Q: What does ML-r2SCAN+rVV10 with HSE06 band edges give for TiAl₃ (001) [I4/mmm] on top of KMgH₃ (110) [Pm3̄m] (remark: this method failed a lab check)?
A: The Schottky barrier height for electrons is 0.63 eV.

Q: What does ML-r2SCAN+rVV10 with HSE06 band edges give for ScPt₃ (111) [Pm3̄m] on top of SiGe (110) [F4̄3m] (remark: this method failed a lab check)?
A: The Schottky barrier height for electrons is 0.77 eV.

Q: What does ML-r2SCAN+rVV10 with HSE06 band edges give for MgPd (110) [Pm3̄m] on top of CdS (110) [F4̄3m], coincidence cell 2 (remark: this method failed a lab check)?
A: The Schottky barrier height for electrons is 0.05 eV.

Task: estimate the ML-r2SCAN+rVV10 with HSE06 band edges result for Pmmn TaNi3(010) on C2/c BiNbO4(010) (remark: this method failed a lab check).
Answer: Schottky barrier height for electrons 0.60 eV

Q: What does ML-r2SCAN+rVV10 with HSE06 band edges give for TiAlN₂ (001) [P4/mmm] [rock salt (100)] on top of AlSb (110) [F4̄3m] (remark: this method failed a lab check)?
A: The Schottky barrier height for electrons is 1.04 eV.

Task: estimate the ML-r2SCAN+rVV10 with HSE06 band edges result for Al (111) [Fm3̄m] on top of BAsO₄ (100) [I4̄] (remark: this method failed a lab check).
Answer: Schottky barrier height for electrons 1.02 eV

Task: estimate the ML-r2SCAN+rVV10 with HSE06 band edges result for Bi (011̄2) [R3̄m] on top of CdS (110) [F4̄3m] (remark: this method failed a lab check).
Answer: Schottky barrier height for electrons 0.39 eV

Q: What does ML-r2SCAN+rVV10 with HSE06 band edges give for PtSe₂ (0001) [P3̄m1] on top of Nb₂O₅ (100) [C2/c] (remark: this method failed a lab check)?
A: The Schottky barrier height for electrons is 0.50 eV.

Task: estimate the ML-r2SCAN+rVV10 with HSE06 band edges result for Fe (110) [Im3̄m] on top of KCl (100) [Fm3̄m] (remark: this method failed a lab check).
Answer: Schottky barrier height for electrons 2.16 eV

Task: estimate the ML-r2SCAN+rVV10 with HSE06 band edges result for I4/mcm Co2B(101) on P21/m V2O5(001) (remark: this method failed a lab check).
Answer: Schottky barrier height for electrons 0.34 eV

Task: estimate the ML-r2SCAN+rVV10 with HSE06 band edges result for Co (0001) [P6₃/mmc] on top of CaS (100) [Fm3̄m] (remark: this method failed a lab check).
Answer: Schottky barrier height for electrons 0.76 eV

Task: estimate the ML-r2SCAN+rVV10 with HSE06 band edges result for Ti₂AlC (0001) [P6₃/mmc] on top of YOF (0001) [R3̄m] (remark: this method failed a lab check).
Answer: Schottky barrier height for electrons 1.54 eV

Q: What does ML-r2SCAN+rVV10 with HSE06 band edges give for V₃S (100) [I4̄2m] on top of ZnGa₂Te₄ (100) [I4̄] (remark: this method failed a lab check)?
A: The Schottky barrier height for electrons is 0.95 eV.

Task: estimate the ML-r2SCAN+rVV10 with HSE06 band edges result for Dy (101̄1) [P6₃/mmc] on top of PdF₄ (010) [Fdd2] (remark: this method failed a lab check; 4f levels left out).
Answer: Schottky barrier height for electrons 0.77 eV

Q: What does ML-r2SCAN+rVV10 with HSE06 band edges give for BaAg₂ (011) [Imma] on top of NdScO₃ (101) [Pnma] (remark: this method failed a lab check; 4f levels left out)?
A: The Schottky barrier height for electrons is 1.98 eV.

Q: What does ML-r2SCAN+rVV10 with HSE06 band edges give for P63/mmc Zr(10-11) on C2/c LuNbO4(110) (remark: this method failed a lab check)?
A: The Schottky barrier height for electrons is 0.71 eV.

Task: estimate the ML-r2SCAN+rVV10 with HSE06 band edges result for P63/mmc Ru(10-10) on P21/c Ba3P14(011) (remark: this method failed a lab check).
Answer: Schottky barrier height for electrons 1.11 eV

Q: What does ML-r2SCAN+rVV10 with HSE06 band edges give for P63/mmc Pm(0001) on P42/mnm TiO2(110) (remark: this method failed a lab check; 4f levels left out)?
A: The Schottky barrier height for electrons is 0.32 eV.

Q: What does ML-r2SCAN+rVV10 with HSE06 band edges give for Pm-3m Ti3AlC(100) on P4/nmm Ba2OTe(001) (remark: this method failed a lab check)?
A: The Schottky barrier height for electrons is 0.19 eV.

Q: What does ML-r2SCAN+rVV10 with HSE06 band edges give for Co₂MnGa (100) [Fm3̄m] on top of MgAs₄ (100) [P4₁2₁2] (remark: this method failed a lab check)?
A: The Schottky barrier height for electrons is 0.89 eV.

Q: What does ML-r2SCAN+rVV10 with HSE06 band edges give for MoTe₂ (001) [P2₁/m] on top of AlSb (110) [F4̄3m] (remark: this method failed a lab check)?
A: The Schottky barrier height for electrons is 1.05 eV.

Q: What does ML-r2SCAN+rVV10 with HSE06 band edges give for P63/mmc AuSn(10-11) on P4mm PbTiO3(100) (remark: this method failed a lab check)?
A: The Schottky barrier height for electrons is 0.64 eV.

Task: estimate the ML-r2SCAN+rVV10 with HSE06 band edges result for HfSi (001) [Pnma] on top of Ca₃BiN (110) [Pm3̄m] (remark: this method failed a lab check).
Answer: Schottky barrier height for electrons 0.65 eV

Task: estimate the ML-r2SCAN+rVV10 with HSE06 band edges result for Pd (100) [Fm3̄m] on top of Cu₂ZnGeTe₄ (110) [I4̄2m] (remark: this method failed a lab check).
Answer: Schottky barrier height for electrons 0.18 eV